# Predictions of a model fitted to DFT (not first-principles results)

At the ML-r2SCAN+rVV10 level, Zn(0001) on BaF2(111) (fluorite structure) (remark: this method failed a lab check) shows a work of separation W$_{sep}$ of 0.39 J/m2.

According to ML-r2SCAN+rVV10, MnZnAl$_{2}$Sb$_{2}$Te$_{2}$ [R3m] has a hole effective mass of 0.60 m₀.

At the ML-r2SCAN and r2SCAN+rVV10 level, barium trisulfide [P2$_{1}$2$_{1}$2] shows a static dielectric constant κ of 11.1.

At the ML-r2SCAN+rVV10 with HSE06 band edges level, Cu$_{3}$Au (111)/bixbyite-type Sc$_{2}$O$_{3}$ (110) shows an E$_{c}$ − E$_{F}$ at the interface of 2.53 eV.

At the ML-r2SCAN level, LiErW$_{2}$O$_{8}$ [P2/c] (remark: without LO-TO splitting) shows a highest-frequency Γ mode without LO–TO splitting of 927 1/cm.

According to ML-r2SCAN, quasi-harmonic to first order, CaDyScSe$_{4}$ [Pnma] has a mean linear thermal expansion coefficient at room temperature from r2SCAN of 12.1 ×10⁻⁶ K⁻¹.

According to an ML model of a learned potential, amorphous scandium silicon titanium oxynitride (Si/(Sc+Si+Ti) = 0.38, Ti/(Sc+Si+Ti) = 0.06, N/(N+O) = 0.23) has a density ρ of 3.38 g/cm^3.

At the ML-r2SCAN and r2SCAN+rVV10 level, ordered Mg$_{0.5}$Hg$_{0.5}$Se$_{0.5}$Te$_{0.5}$ [R3m] shows a static dielectric constant κ of 13.3.

According to ML-r2SCAN, a film of Ba$_{3}$Pt on HfSiO$_{4}$, interfacial oxygen 2 nm⁻² (remark: a learned potential made the glass) has an unrelaxed W$_{sep}$ of 2.16 J/m2.

According to ML-PBEsol, LuPdGe$_{2}$ [Cmcm] has a G-modulus of 30.0 GPa.

According to ML-r2SCAN+rVV10, HfTa5InTe6Mo12 [P4/mbm] has a formation enthalpy of -0.21 eV atom⁻¹.

According to ML-HSE06, Zr$_\text{Y}$ in yttrium arsenate [I4$_{1}$/amd] (remark: further charges may be stable) has an E(0/-) - E$_{VBM}$ of 5.63 eV.